Estimated by a model fitted to DFT

Calculations on a film of GaSb(110) on Mg₃Nb₆O₁₁(11-20) with ML-estimated r²SCAN+rVV10 yield a work of separation of 1.24 J m-2.
With ML-estimated r²SCAN+rVV10, we obtain for a film of MoC(11-20) on V₃B₂(100) a work of separation of 5.08 J m-2.
Calculations on Cmcm Y3Ge4(001) on P6/mmm YSi2(11-20) with ML-estimated r²SCAN+rVV10 yield a work of separation of 1.71 J m-2.
With ML-estimated r²SCAN+rVV10, we obtain for a film of Nb₅B₆(010) on BaZrO₃(100) (remark: this method failed a lab check: work of separation) a work of separation of 2.06 J m-2.
Calculations on R-3m Y2C(10-14) on Fm-3m BaF2(110) with ML-estimated r²SCAN+rVV10 (remark: this method failed a lab check: work of separation) yield a work of separation of 0.68 J m-2.
With ML-estimated r²SCAN+rVV10, we obtain for a film of ZnTe(100) on Cu₃TaTe₄(100) a work of separation of 0.75 J m-2.
With ML-estimated r²SCAN+rVV10, we obtain for a film of GeAsSe(001) on ZnP₂(001) a work of separation of 0.36 J m-2.
With ML-estimated r²SCAN+rVV10, we obtain for Ccce AuSn4(110) on P42/mnm SnO2(110) (remark: this method failed a lab check: work of separation) a work of separation of 1.18 J m-2.